A fitted model's guesses for materials that may not exist

Q: What does ML-r2SCAN+rVV10 give for melt-quenched amorphous SiO₂–ZrO₂–P₂O₅ (58.9 mol% SiO₂, 35.8 mol% ZrO₂, 5.3 mol% P₂O₅) (remark: a learned potential made the glass)?
A: The density (d) is 3.18 g/cm3.

Q: What does ML-r2SCAN+rVV10 give for amorphous S62W23La15 oxide (remark: a learned potential made the glass)?
A: The density (d) is 4.06 g/cm3.

Q: What does ML-r2SCAN+rVV10 give for amorphous Si38Ge31P19B12 oxide (remark: a learned potential made the glass)?
A: The density (d) is 2.76 g/cm3.

Task: estimate the ML-r2SCAN+rVV10 result for amorphous Hf47Ge37Sn16 oxide (remark: a learned potential made the glass).
Answer: density (d) 6.97 g/cm3